Estimates, from a fitted model

Columns: ML-estimated total thermal conductivity [W/(cm K)]; ML-estimated volume per atom V₀ [Å^3]
AsIn5Se5, 0.0154 28.2
LiBiSe2, 0.0081 24.1
K4Bi2O5, 0.0129 20.8
NdNO3, 0.0182 13.29
NdIn3Ag3SbS10, 0.0057 22.3
Rb2RuF6, 0.0127 16.58
KCo2As1.2Sb0.8, 0.114 20.6
AgCoF4, 0.0185 13.10
Ga0.99Bi0.01, 0.421 19.43
Cd6Ge3N8, 0.114 13.93
La11Nb3GeO26, 0.0112 14.93
LaGaP2, 0.0317 22.4
Co3Sn0.1In1.9Se2, 0.0190 17.08
Zn3YAs3, 0.0293 21.1
Al0.5In0.5N, 0.275 12.63
FeCoO2, 0.076 10.51
CdSnAs0.15P1.85, 0.0463 25.3
Al2Si2O7 [C2/m], 0.103 10.21
Ga4S5, 0.0290 21.9
CuNiSn, 0.65 14.62
Ba3AlSb3, 0.0084 38.1
H5GeC4SO3F3, 0.0129 11.63
MnBiPbS3F [P4/nmm], 0.0079 21.8
Hf0.6975Zr0.2325Se2 [P-3m1], 0.0383 24.9
Na2HfTeO6, 0.0346 11.85
Al1.94Ga0.06O3 [R-3c], 0.194 8.54
Zr0.9Ti0.1CoSb, 0.119 18.46
Au5S7, 0.0261 21.9
AlTe, 0.079 29.4
Li6Cd5Sn4, 0.263 20.1
AlTl2Bi2PS8, 0.00497 25.6
Cd6GeSe4Br6, 0.0063 28.0